Rough figures, taken from calculations and perturbed at random

Calculations on sulfur at a nitrogen site beside germanium replacing a gallium atom in wurtzite GaN (space group P63mc) with approximate HSE06 yield a binding energy, neutral complex from neutral partners of -0.58 eV.
Calculations on a complex of In substituting for Hf and Ba occupying one Hf site at nearest-neighbour separation in monoclinic HfO2 with approximate HSE06 (remark: the host may rearrange around Ba_Hf–In_Hf(0); the host may rearrange around Ba_Hf(+1); a lower state of Ba_Hf(+1) may be missing) yield a binding energy associated with Ba_Hf(+1) + In_Hf(-1) → Ba_Hf–In_Hf(0) of 0.98 eV.
With approximate HSE06, we obtain for the Cl_O-V_Al pair in α-Al2O3 (remark: Cl_O–v_Al can rearrange into a lower defect; v_Al can rearrange into a lower defect) a binding energy (positive if they attract) (Cl_O(+1) + v_Al(0) → Cl_O–v_Al(+1)) of 3.08 eV.
With approximate HSE06, we obtain for Zn on Si's site next to interstitial F in diamond cubic Si (space group Fd-3m) a binding energy when E_F lies at mid-gap of 1.08 eV.